Q: What does ML-r2SCAN+rVV10 give for 1L-ZrNCl contacted by bismuth(0001)?
A: The work per unit area to rigidly separate the interface is 0.2 J/m².

Q: What does ML-r²SCAN give for Li2CrP2O7 in P21 (remark: without LO-TO splitting)?
A: The maximum zone-center phonon frequency (no LO-TO splitting) is 1195 cm^-1.

Q: What does ML-r2SCAN+rVV10 give for amorphous Al96Si4 oxide (remark: a learned potential made the glass)?
A: The formation energy is -3.2 eV atom⁻¹.

Q: What does ML-r²SCAN give for a neutral S vacancy in Al2SnS4 in Cccm (S-rich)?
A: The formation enthalpy is 3.4 eV.

Q: What does ML-r²SCAN give for the C_Ti–Ti_C double antisite in Ti6C5 in C2/m (charge: 0)?
A: The close anti-site pair energy is 12.9 eV.

Q: What does ML-r²SCAN give for the (10-10) surface plane of Cr2BaFe2 in P-62m?
A: The work function is 2.4 eV.

Task: estimate the ML-r²SCAN result for La6CuGe in I4/mmm.
Answer: plasma energy ħω_p 2.6 eV

Q: What does ML-r²SCAN give for the (001) surface plane of Ra2SrSc2O6 in I4/mmm?
A: The surface energy σ is 0.6 J/m².